Properties predicted by machine learning for possibly hypothetical materials (not simulated directly)

## amorphous Si63Ti24La13 oxide
ML-r2SCAN+rVV10 results
remark: a learned potential made the glass
formation energy per atom: -3.15 eV atom⁻¹

## a-FeTiB (atomic ratio Fe:Ti:B = 39:12:49)
ML-DFT-r2SCAN results
remark: a learned potential made the glass
formation energy per atom: -0.18 eV atom⁻¹

## amorphous Ca37Zr36Si27 oxide
ML-r2SCAN+rVV10 results
remark: a learned potential made the glass
formation energy per atom: -3.39 eV atom⁻¹

## amorphous C64H23Si9N4 at 2.207 g/cm³
ML-r2SCAN+rVV10 results
remark: a learned potential made the glass
formation energy per atom: 0.24 eV atom⁻¹

## amorphous As17Ge5B6Te72
ML-r2SCAN+rVV10 results
remark: a learned potential made the glass
formation energy per atom: 0.09 eV atom⁻¹

## amorphous N62Al17Ta13Si8 oxide
ML-r2SCAN+rVV10 results
remark: a learned potential made the glass
formation energy per atom: -1.93 eV atom⁻¹

## amorphous Zr39Te35Si26 oxynitride with 43% N
ML-r2SCAN+rVV10 results
remark: a learned potential made the glass
formation energy per atom: -1.94 eV atom⁻¹

## amorphous Sb34Ge19In11Se36
ML-r2SCAN+rVV10 results
remark: a learned potential made the glass
formation energy per atom: -0.12 eV atom⁻¹

## a-Si–Hf–B–O (23.6 at.% Si, 5.5 at.% Hf, 5.1 at.% B and 65.8 at.% O)
ML-r2SCAN+rVV10 results
remark: a learned potential made the glass
formation energy per atom: -3.00 eV atom⁻¹

## a-SiC₈.₀₉₁ (density 3.299 g/cm³)
ML-r2SCAN+rVV10 results
remark: a learned potential made the glass
formation energy per atom: 0.57 eV atom⁻¹

## a-C:H (81 at.% C and 19 at.% H, density 2.686 g/cm³)
ML-r2SCAN+rVV10 results
remark: a learned potential made the glass
formation energy per atom: 0.45 eV atom⁻¹

## a-ZrBH (atomic ratio Zr:B:H = 27:66:7, density 1.987 g/cm³)
ML-r2SCAN+rVV10 results
remark: a learned potential made the glass
formation energy per atom: -0.39 eV atom⁻¹

## a-Ba–Al–B–O (37.5 at.% Ba, 7.6 at.% Al, 2.4 at.% B and 52.5 at.% O)
ML-r2SCAN+rVV10 results
remark: a learned potential made the glass
formation energy per atom: -2.96 eV atom⁻¹

## amorphous Sb24Se49Si27
ML-r2SCAN+rVV10 results
remark: a learned potential made the glass
formation energy per atom: -0.23 eV atom⁻¹

## a-La–Si–Hf–Zr–O (14.3 at.% La, 8.2 at.% Si, 7.5 at.% Hf, 5.7 at.% Zr and 64.3 at.% O)
ML-r2SCAN+rVV10 results
remark: a learned potential made the glass
formation energy per atom: -3.60 eV atom⁻¹

## a-MgAsTeSe (atomic ratio Mg:As:Te:Se = 29:24:37:10)
ML-r2SCAN+rVV10 results
remark: a learned potential made the glass
formation energy per atom: -0.46 eV atom⁻¹

## amorphous Ge17Ga59Te24
ML-r2SCAN+rVV10 results
remark: a learned potential made the glass
formation energy per atom: -0.01 eV atom⁻¹

## FeLaSiB metallic glass (atomic ratio Fe:La:Si:B = 66:13:6:15)
ML-DFT-r2SCAN results
remark: a learned potential made the glass
formation energy per atom: 0.02 eV atom⁻¹

## a-SiC₀.₇₅N₀.₃₃₃ (density 2.555 g/cm³)
ML-r2SCAN+rVV10 results
remark: a learned potential made the glass
formation energy per atom: -0.05 eV atom⁻¹

## amorphous Zr71Ba29 oxide
ML-r2SCAN+rVV10 results
remark: a learned potential made the glass
formation energy per atom: -3.58 eV atom⁻¹

## a-FeTe (atomic ratio Fe:Te = 95:5)
ML-DFT-r2SCAN results
remark: a learned potential made the glass
formation energy per atom: 0.12 eV atom⁻¹

## a-Sr–Mg–O–N (28.7 at.% Sr, 22.5 at.% Mg, 43.9 at.% O and 4.9 at.% N)
ML-r2SCAN+rVV10 results
remark: a learned potential made the glass
formation energy per atom: -2.64 eV atom⁻¹

## amorphous Sb60Al30Ge10 oxide
ML-r2SCAN+rVV10 results
remark: a learned potential made the glass
formation energy per atom: -1.92 eV atom⁻¹

## a-GeS₃
ML-r2SCAN+rVV10 results
remark: a learned potential made the glass
formation energy per atom: -0.19 eV atom⁻¹

## a-Ta–Si–Hf–O (24.8 at.% Ta, 2.3 at.% Si, 2 at.% Hf and 70.8 at.% O)
ML-r2SCAN+rVV10 results
remark: a learned potential made the glass
formation energy per atom: -3.06 eV atom⁻¹

## a-Nb–Zr–Bi–O (12.7 at.% Nb, 11.7 at.% Zr, 8.1 at.% Bi and 67.4 at.% O)
ML-r2SCAN+rVV10 results
remark: a learned potential made the glass
formation energy per atom: -2.85 eV atom⁻¹

## amorphous Sn48Zn34Ge18 oxide
ML-r2SCAN+rVV10 results
remark: a learned potential made the glass
formation energy per atom: -1.70 eV atom⁻¹

## amorphous Co63Mg21Al16
ML-DFT-r2SCAN results
remark: a learned potential made the glass
formation energy per atom: 0.00 eV atom⁻¹

## amorphous Ni65Zr19Li9Si7 oxide
ML-r2SCAN+rVV10 results
remark: a learned potential made the glass
formation energy per atom: -2.29 eV atom⁻¹

## amorphous Fe34B28Co32Cr6
ML-DFT-r2SCAN results
remark: a learned potential made the glass
formation energy per atom: 0.00 eV atom⁻¹

## a-Ta–Zn–O (19.5 at.% Ta, 15.9 at.% Zn and 64.6 at.% O)
ML-r2SCAN+rVV10 results
remark: a learned potential made the glass
formation energy per atom: -2.58 eV atom⁻¹

## a-Si–Mg–Ca–O–N (26.5 at.% Si, 11.7 at.% Mg, 2 at.% Ca, 46.1 at.% O and 13.8 at.% N)
ML-r2SCAN+rVV10 results
remark: a learned potential made the glass
formation energy per atom: -2.53 eV atom⁻¹